Surrogate-model predictions:

With ML-r2SCAN meta-GGA, we obtain for Al3Cd2In2Sm (space group #47) a maximum Drude plasma frequency of 6.0 eV.

With ML-r2SCAN meta-GGA, we obtain for Ti3Bi5P4 (space group C2/m) a maximum Drude plasma frequency of 4.1 eV.

Calculations on Ti2VIn (space group Cmcm) with ML-r2SCAN meta-GGA yield a maximum Drude plasma frequency of 2.3 eV.

With ML-r²SCAN+rVV10, we obtain for P2Sn2Sr (space group #166) a maximum Drude plasma frequency of 0.9 eV.

With ML-r2SCAN meta-GGA, we obtain for CuGaAl (space group P42/mmc) a maximum Drude plasma frequency of 8.3 eV.

With ML-r²SCAN+rVV10, we obtain for BiCo2PPrZr (space group #156) a maximum Drude plasma frequency of 2.7 eV.

Calculations on Mg3V3Cu3As4 (space group C2/m) with ML-r2SCAN meta-GGA yield a maximum Drude plasma frequency of 2.0 eV.

Calculations on Ag8Ba3Ga3Li2Sc8 (space group #137) with ML-r2SCAN meta-GGA yield a maximum Drude plasma frequency of 2.6 eV.

With ML-r2SCAN meta-GGA, we obtain for Bi48Co5In4Ni15 (space group #71) a maximum Drude plasma frequency of 3.0 eV.

Calculations on Nb2Rh4Zn3 (space group #12) with ML-r2SCAN meta-GGA yield a maximum Drude plasma frequency of 4.5 eV.

Calculations on GaAuIn2 (space group P4/mmm) with ML-r2SCAN meta-GGA yield a maximum Drude plasma frequency of 9.3 eV.

Calculations on AuS5TeZn2 (space group #36) with ML-r²SCAN+rVV10 yield a maximum Drude plasma frequency of 2.6 eV.

Calculations on In2IrRh3 (space group #123) with ML-r2SCAN meta-GGA yield a maximum Drude plasma frequency of 4.6 eV.

Calculations on As2InTi (space group #156) with ML-r²SCAN+rVV10 yield a maximum Drude plasma frequency of 3.7 eV.

With ML-r2SCAN meta-GGA, we obtain for La2AgPtN2 (space group Pmmm) a maximum Drude plasma frequency of 4.7 eV.

Calculations on Fe2InPdSn2 (space group #164) with ML-r2SCAN meta-GGA yield a maximum Drude plasma frequency of 4.3 eV.

With ML-r2SCAN meta-GGA, we obtain for Ag4InMg4 (space group #139) a maximum Drude plasma frequency of 7.2 eV.

With ML-r2SCAN meta-GGA, we obtain for Bi4PS3Y8 (space group #63) a maximum Drude plasma frequency of 3.1 eV.

With ML-r2SCAN meta-GGA, we obtain for AuCCaY2 (space group #123) a maximum Drude plasma frequency of 3.2 eV.

With ML-r2SCAN meta-GGA, we obtain for Er2Sn3Zn2 (space group #63) a maximum Drude plasma frequency of 3.1 eV.

Calculations on Ca2InZn2 (space group #65) with ML-r2SCAN meta-GGA yield a maximum Drude plasma frequency of 6.6 eV.

With ML-r2SCAN meta-GGA, we obtain for ordered Zr0.5Ti0.5MoAs2 (space group #164) a maximum Drude plasma frequency of 2.9 eV.

Calculations on CrCuSb2 (space group #164) with ML-r2SCAN meta-GGA yield a maximum Drude plasma frequency of 4.9 eV.

Calculations on B9PtY2 (space group #123) with ML-r2SCAN meta-GGA yield a maximum Drude plasma frequency of 3.6 eV.

Calculations on AgAl4BaIn2 (space group #111) with ML-r2SCAN meta-GGA yield a maximum Drude plasma frequency of 5.0 eV.

With ML-r2SCAN meta-GGA, we obtain for Nb16Mo3As12Ru (space group I4/mcm) a maximum Drude plasma frequency of 2.9 eV.

Calculations on CeCo12Cu3Ni6Sc2 (space group #160) with ML-r2SCAN meta-GGA yield a maximum Drude plasma frequency of 3.2 eV.

Calculations on Cr5CuPt6 (space group Immm) with ML-r2SCAN meta-GGA yield a maximum Drude plasma frequency of 3.3 eV.

Calculations on Hf3Ir4Mg (space group #166) with ML-r2SCAN meta-GGA yield a maximum Drude plasma frequency of 4.9 eV.

With ML-r2SCAN meta-GGA, we obtain for AuCuPt14 (space group #38) a maximum Drude plasma frequency of 5.7 eV.

With ML-r2SCAN meta-GGA, we obtain for AlPdSc4 (space group #12) a maximum Drude plasma frequency of 3.5 eV.

Calculations on Cu3OPd3S2 (space group #12) with ML-r²SCAN+rVV10 yield a maximum Drude plasma frequency of 3.3 eV.